Q: What does ML-r²SCAN+rVV10 with HSE06 band edges give for vanadium(110) deposited on niobium pentoxide (111)?
A: The electron barrier is 0.3 eV.

Q: What does ML-r²SCAN+rVV10 with HSE06 band edges give for a copper(110) [Fm-3m] contact to magnesium boron nitride (10-12) [P63/mmc] (remark: this method failed a lab check)?
A: The electron barrier is 0.8 eV.

Task: estimate the ML-r²SCAN, from the Fermi surface result for cubic chromium mononitride (CrN) (Fm-3m, cubic).
Answer: mean plasma frequency 2.2 eV

Task: estimate the ML-r²SCAN+rVV10 result for a neutral S vacancy in Tl3Ca2PaS6 (C2/m) (S-rich).
Answer: formation energy 3.9 eV

Task: estimate the ML-HSE06+SOC result for the SiGe (59.375% Ge)–germanium heterointerface, strained to Si0.25Ge0.75 (001) (remark: this method failed a lab check).
Answer: electron barrier from the first layer into the second 0.2 eV

Task: estimate the ML-HSE result for Cl on O's site in Ca2Ta2O7 (C2/m) (remark: further charges may be stable).
Answer: transition level above valence band (0/-1) 5.4 eV

Task: estimate the ML-r²SCAN result for the (100) surface plane of orthorhombic Cu6In5Y3La (Immm, orthorhombic).
Answer: work function 3.9 eV

Task: estimate the ML-r²SCAN result for Pr3Al16Ga8Cu12 (P1).
Answer: resistivity at 300 K 21 μΩ cm

Q: What does ML-r²SCAN with HSE06 band edges give for a Te_Zn center in tetragonal ordered Hg0.5Zn0.5Te (P-4m2, tetragonal) (in the growth environment that most promotes this defect) (remark: further charges may be stable)?
A: The formation energy with Fermi level in mid gap is 1.4 eV.

Task: estimate the ML-GGA-PBEsol result for tetragonal Ni3V4ThB8 (I4mm, tetragonal).
Answer: shear modulus 159 GPa

Q: What does an ML model of the study of adsorption in HSE06+D4 (starting from r²SCAN+rVV10's structures) give for the (201) surface of Pr5Y2NiSbAs4 (Cmmm)?
A: The adsorption energy of S by HSE06+D4 is -3.0 eV.

Task: estimate the ML-r²SCAN+rVV10 result for amorphous In0.59Sn0.32La0.09O1.66 (remark: a learned potential made the glass).
Answer: formation energy -1.9 eV/atom